Properties predicted by machine learning

[ML-r2SCAN] BaTa4O6 in P4/mmm, (311) surface: surface energy = 1.63 J/m²